Rough figures, taken from calculations and perturbed at random

We ran approximate r2SCAN on interstitial N (N_{i}) diffusion in NiSi2 (nickel silicide) (space group #225) (fluorite-type) (remark: The final single points moved r2SCAN's barrier by +0.14 eV, so it depends on the k-points, or on which electronic state a run finds) and found that its migration energy (E_m) for three-dimensional transport is 0.64 eV.
When interstitial La (La_{i}) diffusion in BAs (space group #216) (zinc-blende, 3+ charge state) is calculated with approximate HSE06 (remark: r2SCAN's barrier changed by -0.31 eV from the smaller supercell to the larger, so it may not be converged in the cell's size; The final single points moved r2SCAN's barrier by +0.19 eV, so it depends on the k-points, or on which electronic state a run finds), the migration energy (E_m) for three-dimensional transport is 2.49 eV.
We ran approximate r2SCAN on interstitial Zr (Zr_{i}) diffusion in ZnTe (zinc telluride) (space group #216) (zinc-blende, 1+ charge state, unpaired electrons: 3) (remark: The search reached its limit of time before it had tried every likely hop, so a lower path is likelier than usual; If the spin changes on the way, to 1 unpaired electrons, the barrier in r2SCAN could be as low as 1.38 eV) and found that its migration energy (E_m) for three-dimensional transport is 1.95 eV.
When interstitial Co (Co_{i}) diffusion in GaP (gallium phosphide) (space group #216) (zinc-blende, neutral charge state, unpaired electrons: 1) is calculated with approximate HSE06 (remark: The search reached its limit of time before it had tried every likely hop, so a lower path is likelier than usual), the migration energy (E_m) for three-dimensional transport is 0.05 eV.
When diffusion of the Cl_{O}-V_{O} complex in La2O3 (lanthanum oxide) (space group #164) (hexagonal, 3+ charge state) is calculated with approximate r2SCAN (remark: The guest and the vacancy have formal charges of one sign, so they may repel, and be kept together only by the definition; In r2SCAN a form with the empty site further from the guest, or the host further rearranged, lies up to 0.2 eV below the lowest compact form), the 2D migration barrier in the (0 0 1) plane is 1.31 eV.
When interstitial C (C_{i}) diffusion in Ru (space group #194) (hcp) is calculated with approximate r2SCAN, the barrier to migration in the [0 0 1] direction is 1.02 eV.